Estimates for ideal, clean interfaces

CaPdF6(01-12) (R-3)/YScO3(001) (Pnma) junction | ML-estimated r²SCAN+rVV10 | W_sep: 1.5 J m⁻²
LaLuO3(100) (Pnma)/SrBiO3(010) (P21/c) junction | ML-estimated r²SCAN+rVV10 | W_sep: 2.25 J m⁻²
Cu(100) (Fm-3m)/Co(111) (Fm-3m) junction | ML-estimated r²SCAN+rVV10 | W_sep: 3.51 J m⁻²
Ti-terminated Ti2AlC(0001) (211 MAX structure) with a Be(0001) overlayer | ML-estimated r²SCAN+rVV10 (remark: this method has passed no lab check, and failed one on pairs that react) | W_sep: 4.43 J m⁻²
ZrTe(11-20) (P-6m2)/YGe3(010) (Cmcm) junction | ML-estimated r²SCAN+rVV10 | W_sep: 1.8 J m⁻²
P21/m TiS3(001) on F-43m BeTe(110) | ML-estimated r²SCAN+rVV10 | W_sep: 0.21 J m⁻²
Pnnm FeAs2(101) on R-3m CuAlO2(01-12) | ML-estimated r²SCAN+rVV10 | W_sep: 0.88 J m⁻²
Fm-3m Al(110) on Fm-3m SrCl2(111) | ML-estimated r²SCAN+rVV10 (remark: this method failed a lab check: work of separation) | W_sep: 0.25 J m⁻²